Estimates, from a fitted model

For each compound: ML-estimated enthalpy of formation from the elements [eV/atom]; ML-estimated Debye characteristic temperature [K]; ML-estimated melting point [K]; ML-estimated coefficient of linear thermal expansion [10⁻⁶ K⁻¹]; ML-estimated bulk modulus B [GPa]
La14Si19: -0.77, 340, 1674, 11.7, 76
Cs3P: -0.39, 110, 752, 37.9, 14
AlV: -0.26, 540, 1846, 10.7, 130
Fe2Mn3O2F14: -2.39, 350, 824, 15.8, 38
Mn2Co21B6: -0.19, 460, 1439, 12.2, 220
Ta0.31Zr0.69Rh2: -0.78, 320, 2096, 9.3, 210
SnZn3 [Pmmn, no. 59]: -0.01, 220, 522, 25.6, 63
ytterbium dioxide: -3.15, 400, 2248, 10.7, 180
Mo18O49: -1.94, 380, 1121, 17.0, 42
Ga7Mn: -0.10, 310, 638, 16.9, 74
Nb4Gd: 0.00, 220, 1865, 7.4, 120
NH4GaS2O8: -1.32, 400, 625, 20.8, 35
KSr3I7: -1.89, 130, 856, 33.0, 17
Zn4TiO6: -2.20, 460, 1795, 8.8, 150
La5P4: -1.56, 270, 2116, 11.0, 80
Zn22Hf: -0.11, 330, 922, 21.8, 90
SrRu2: 0.11, 220, 1523, 10.8, 120
Pb2Eu2O7: -2.19, 350, 1764, 8.2, 160
CsSBr3: -1.01, 110, 576, 43.3, 10
Ta3Cs: 0.22, 150, 1741, 13.8, 56
Co2O3: -1.27, 620, 1777, 8.1, 240
GePd2O4 [P-1, no. 2]: -1.18, 400, 1471, 7.3, 150
Zn4S: -0.27, 270, 853, 18.2, 58
RbMnEuBr6: -1.72, 120, 771, 25.2, 14
MoCr6MgNa6O25: -1.93, 340, 820, 21.7, 34
KBiF4 [P-6]: -2.63, 250, 895, 25.8, 42
Sn2Sb: -0.07, 190, 576, 17.5, 48
SrCe0.86Y0.14O2.975: -3.53, 410, 2147, 9.1, 110
AuCu3Se2: -0.16, 180, 1116, 13.5, 75
Al3Ir: -0.70, 390, 1780, 10.1, 150
MoP2O6: -2.21, 390, 1047, 11.2, 52
HfCaRb2F8: -3.85, 290, 1259, 19.6, 44